# Machine-learning estimates for known or invented materials (not simulated directly)

When GaTl(BO3)2 (R-3, rhombohedral) is calculated with ML-r2SCAN+U, the incompressibility is 174 GPa.

When amorphous TiO2-Ga2O3-HfO2-La2O3 (17.6 mol% HfO2, 10 mol% Ga2O3 and 7.6 mol% La2O3, balance TiO2) is calculated with ML-r2SCAN with HSE06's shift (remark: a learned potential made the glass; this method failed a lab check), the predicted Tauc bandgap Eg is 4.25 eV.

We ran ML-DFT-r2SCAN on Rh2Pd3Zr2 (P-1) and found that its plasma frequency ωp is 3.47 eV.

When the BaMgGe (100) surface (Pnma, orthorhombic) (from the bulk band edges) is calculated with ML-DFT-HSE06, the VBM depth below vacuum is 1.73 eV.

When MnSe (100) [Fm-3m] grown on Sr2SnS4 (010) [Ama2] is calculated with ML-r2SCAN+rVV10 with HSE06 band edges, the VBO (MnSe − Sr2SnS4) is 1.71 eV.

When the Ba2NbCu5Te3Se5 (11-20) surface (R3m, rhombohedral) is calculated with ML-r2SCAN+rVV10, the VBM depth below vacuum is 4.33 eV.

When TlGeF5 (C2/c) is calculated with ML-DFT-r2SCAN, the formation energy is -2.48 eV atom⁻¹.

When KTb2CuSe4 (Cmcm, orthorhombic) is calculated with ML-DFT-r2SCAN, the formation energy is -1.77 eV atom⁻¹.

When amorphous Si0.6B0.29Al0.11OxNy (N/(N+O) = 0.62) is calculated with ML-r2SCAN with HSE06's shift (remark: a learned potential made the glass; this method failed a lab check), the predicted Tauc bandgap Eg is 4.83 eV.

We ran ML-DFT-r2SCAN on the (0001) surface of Ho2CTe (P63/mmc) and found that its r2SCAN Ead(CO) is -1.87 eV.

When Cs7RbTe4S16 (P1, triclinic) is calculated with ML-r2SCAN+rVV10, the conduction-band effective mass is 1.61 m₀.

We ran ML-r2SCAN+rVV10 with HSE06 band edges on Ag (100) [Fm-3m] deposited on HfS3 (001) [P2_1/m] (remark: this method failed a lab check) and found that its n-type barrier height is 0.24 eV.

When amorphous S68Se22Si10 is calculated with ML-DFT-r2SCAN (remark: a learned potential made the glass), the low-frequency dielectric constant is 5.07.

We ran an ML model of the study of adsorption in HSE06+D4 (starting from r2SCAN's structures) on the LaCoSi2 (10-11) surface (R-3m, rhombohedral) and found that its energy of adsorption of fluorine from D4-corrected HSE06 is -2.21 eV.

When Pb(001) on RuB2(110) (ruthenium diboride structure) is calculated with ML-r2SCAN+rVV10 (remark: this method failed a lab check), the work of separation is 1.56 J/m².

We ran ML-r2SCAN with HSE06's shift on amorphous In28P20Se5Te47 (remark: a learned potential made the glass; this method failed a lab check) and found that its predicted Tauc bandgap Eg is 0.86 eV.

We ran ML-DFT-r2SCAN on MgPd2Sn4 (R-3m, rhombohedral) and found that its formation energy is -0.34 eV atom⁻¹.

When the interface between AuMg and a-HfO2 is calculated with ML-DFT-r2SCAN (remark: a learned potential made the glass; this method failed a lab check), the Φm,eff is 3.50 eV.

When the Sr16V12O39 (1-10) surface (P1, triclinic) is calculated with ML-DFT-r2SCAN, the VBM depth below vacuum is 3.04 eV.

We ran ML-r2SCAN+U on LiPb2NiO6 (P1) and found that its conduction-band effective mass is 0.60 m₀.

When MgTc2O5 (Cmcm) is calculated with ML-r2SCAN+U (remark: without LO-TO splitting), the top zone-centre optical mode is 788 cm^-1.

When interstitial H in Mg2SnGeN4 (Pmn21) is calculated with ML-DFT-HSE06 (remark: further charges may be stable), the transition level ε(+/0) measured from the VBM is 2.68 eV.

We ran ML-DD-RSH-CAM on Ti substituting for Al (TiAl) in Ba3AlF9 (Pnma, orthorhombic) (remark: further charges may be stable) and found that its transition level ε(+/0) measured from the VBM is 6.09 eV.

When BaSr4Mo5O15 (P4/mmm, tetragonal) is calculated with ML-r2SCAN+U, the formation energy is -2.65 eV atom⁻¹.

We ran an ML model of a dielectric-dependent hybrid + spin-orbit coupling on the Sr0.5Ca0.5HfO3–AgNbO3 heterointerface on KTa0.5Sb0.5O3(001) (remark: this method failed a lab check) and found that its VBO (Sr0.5Ca0.5HfO3 − AgNbO3) is -1.22 eV.

When InGa5Sn4 (P4/mmm) is calculated with ML-DFT-r2SCAN, the formation energy is 0.19 eV atom⁻¹.

We ran ML-r2SCAN with hybrid band edges on a-B2Hf2O7 deposited on GaN (remark: a learned potential made the glass; this method failed a lab check) and found that its CBO (B2Hf2O7 − GaN) is 2.83 eV.

When the Ga_Zn + Zn_Ga antisite pair in Mg2AgZn4Ga3 (P-4m2, tetragonal) (charge: 0) is calculated with ML-DFT-r2SCAN, the formation energy of a close antisite pair is -0.12 eV.

When Mg substituting for Cu (MgCu) in AuCuCdSiSe4 (I-4, tetragonal) is calculated with ML-DFT-HSE06 (remark: further charges may be stable), the transition level ε(+/0) measured from the VBM is 1.01 eV.

When Ga on Si's site in Sr7MgAlSi2N9 (P-1) is calculated with ML-DFT-HSE06 (remark: further charges may be stable), the transition level ε(0/−) measured from the VBM is 0.53 eV.

When Y5ScTeIrSe4 (R3m) is calculated with ML-r2SCAN+rVV10, the predicted band gap is 0.00 eV.

When Sc4Co4O11 (P1, triclinic) is calculated with ML-DFT-r2SCAN, the G is 75 GPa.